Machine-learning estimates, not calculations

SiGe [F-43m], interstitial Se in the +1 charge state, ordered zinc-blende | ML-predicted HSE06 | diffusion barrier: 1.58 eV
wurtzite ZnO, vacancy of O next to interstitial K | ML-HSE06 | defect-pair binding energy for v_O(0) + K_i(+1) → v_O–K_i(+1): 0.17 eV
cubic Y2O3, Te on O's site next to interstitial K | ML-predicted HSE06 | complex binding energy with E_F at the conduction band's bottom: 0.46 eV
Hf0.5Zr0.5O2 in hafnia's polar orthorhombic form, with Hf and Zr in alternate (001) planes, Al replacing a Hf atom next to a Hf vacancy | surrogate HSE06 | binding energy at E_F = the host's own trapped hole's level: 0.99 eV
zinc-blende GaAs, calcium replacing a gallium atom beside substitutional calcium on the gallium sublattice | estimated HSE06 (remark: shallow levels aren't counted) | position of the -1/-2 level above the VBM: 0.3 eV
wurtzite GaN, La_Ga-C_i complex | surrogate HSE06 (remark: shallow levels aren't counted) | position of the +2/+1 level above the VBM: 1.26 eV
BN [P63/mmc], Bi atom at an interstitial site [-1], hexagonal | estimated r2SCAN | kinetic barrier to long-range diffusion: 0.29 eV
4H-SiC, Li_i interstitial beside a missing carbon atom | ML-HSE06 | pair binding energy for a Fermi level at mid-gap: 1.21 eV